ML estimates for materials that may not exist (not calculations).

Si<sub>4</sub>TaZr<sub>5</sub> (#83) by ML-r2SCAN+rVV10 => bulk modulus K 156 GPa
amorphous Ge27P18Se55 by ML-r2SCAN (remark: a learned potential made the glass) => DC dielectric constant 10.8
Ga<sub>4</sub>Pd<sub>4</sub>Pt<sub>5</sub> (#87) by ML-r2SCAN => predicted energy gap 0.00 eV
ZrTe10RuRh2 (Immm), (010) surface by ML-r2SCAN+rVV10 => electron work function 4.81 eV
As<sub>4</sub>Cs<sub>2</sub>HgZn<sub>4</sub> (#12) by ML-HSE06 => predicted energy gap 0.74 eV
O<sub>3</sub>SeSn (#148) by ML-r2SCAN+U and HSE06 => static dielectric constant κ 10.3
niobium(110) contact to monolayer MoSSe (Se side down) by ML-r2SCAN+rVV10 => work of adhesion W<sub>adh</sub> for rigid separation 1.68 J/m2
monoclinic C8H6AgN3O2 (P2_1/c, #14) by ML-r2SCAN+rVV10 => electron effective mass 4.5 m₀
a-Hf<sub>19.1</sub>Sr<sub>14</sub>Lu<sub>5.8</sub>O<sub>61</sub> by ML-r2SCAN with HSE06's shift (remark: a learned potential made the glass; this method failed a lab check) => predicted Tauc band gap 5.35 eV
film of LuTa on zirconia by ML-r2SCAN (remark: a learned potential made the glass; this method failed a lab check) => EWF 3.58 eV
BBiNi (#7) by ML-r2SCAN+rVV10 => ΔH<sub>f</sub> -0.05 eV/atom
O<sub>16</sub>Sr<sub>2</sub>Ti<sub>7</sub> (#148), 300 K by ML-r2SCAN => phonon thermal conductivity of the isotopically pure crystal 2.59 W/(m·K)
AgCsO<sub>6</sub>P<sub>2</sub> (#14) by ML-r2SCAN => ΔH<sub>f</sub> -2.09 eV/atom
Sc<sub>4</sub>C<sub>3</sub>(100) deposited on lanthanum oxyorthosilicate (10-1) by ML-r2SCAN+rVV10 with HSE06 band edges => barrier height for holes going from Sc<sub>4</sub>C<sub>3</sub> to La<sub>2</sub>SiO<sub>5</sub> 4.52 eV
Al<sub>2</sub>BiInSb<sub>2</sub> (#115), 300 K by ML-r2SCAN => phonon thermal conductivity of the isotopically pure crystal 13.1 W/(m·K)
As<sub>8</sub>Ga<sub>7</sub>InMg<sub>2</sub>Se<sub>2</sub> (#160), (11-20) surface plane, from the bulk band edges by ML-r2SCAN+rVV10 => ionization potential 5.10 eV
O<sub>6</sub>Sc<sub>2</sub>Te (#150), (10-10) surface plane by ML-r2SCAN => r²SCAN adsorption energy of C 3.74 eV
cubic Ge<sub>2</sub>In<sub>2</sub>O<sub>7</sub>, H<sub>i</sub> center by an ML model of the study of a defect (r2SCAN, against HSE06's band edges) (remark: further charges may be stable) => defect formation energy E<sub>f</sub> (E<sub>F</sub> at midgap, most favorable chemical potentials) -0.05 eV
scandium monosilicide (010)/copper(100) interface, fit 3 by ML-r2SCAN+rVV10 (remark: this method failed a lab check) => ideal work of separation (W<sub>sep</sub>) 2.44 J/m2
Ni(N) alloy at 400 K by ML-r2SCAN => free energy of grain boundary segregation -0.93 eV
CaU2Ni3C (P21/m), (100) surface by ML-RPBE => RPBE adsorption energy of O -1.94 eV
NdInVN3 (Pca21), (001) surface by ML-r2SCAN => r²SCAN adsorption energy of H -0.61 eV
La<sub>6</sub>P<sub>2</sub>SSe<sub>3</sub> (#12) by ML-HSE06 => predicted energy gap 0.00 eV
a-Si<sub>16.9</sub>Al<sub>17.2</sub>P<sub>1.8</sub>O<sub>64.1</sub> by ML-r2SCAN+rVV10 (remark: a learned potential made the glass) => formation energy per atom (E<sub>form</sub>) -3.01 eV/atom
B<sub>3</sub>Ni<sub>7</sub> (#186), (10-10) surface plane by ML-r2SCAN+rVV10 => electron work function 4.95 eV
Mg<sub>4</sub>N<sub>7</sub>SbSi<sub>4</sub> (#19) by ML-HSE06 => high-frequency dielectric constant 4.98
Al<sub>2</sub>BaGeO<sub>6</sub> (#9) by ML-HSE06 => predicted energy gap 5.68 eV
cubic germanium telluride (110) deposited on strontium dialuminate (110) by ML-r2SCAN+rVV10 with HSE06 band edges => barrier height for holes going from GeTe to SrAl<sub>4</sub>O<sub>7</sub> 3.83 eV
a-Y<sub>18.3</sub>Si<sub>11.2</sub>Sr<sub>10.4</sub>O<sub>60.2</sub> by ML-HSE06 (remark: a learned potential made the glass) => predicted bandgap with tail states 5.14 eV
a-Si<sub>16.5</sub>Ta<sub>16.5</sub>O<sub>52.2</sub>N<sub>14.7</sub> by ML-r2SCAN (remark: a learned potential made the glass) => formation energy per atom (ΔE<sub>f</sub>) -2.43 eV/atom
F<sub>5</sub>Fr<sub>2</sub>NbS (#107) by ML-r2SCAN+rVV10 => electron effective mass 16.1 m₀
Fe<sub>7</sub>Ni<sub>5</sub> (#65), (201) surface plane by ML-r2SCAN => electron work function 4.88 eV